Properties predicted by machine learning for known or invented materials (not calculations)

* F24Fe4O3Re [P2_1/c, #14]: ML-DFT-HSE06 predicted band gap 2.16 eV
* Ta2Se/ML BiOBr junction: ML-r2SCAN+rVV10 work of adhesion W_adh for rigid separation 0.27 J/m^2
* BaH24K6Sr2Th3 [P1, #1]: ML-DFT-r2SCAN effective mass of electrons 2.01 m_0
* Pt [Fm-3m], dilute Al solute: ML-DFT-r2SCAN enthalpy of dissolution of the solute from its elemental form -2.96 eV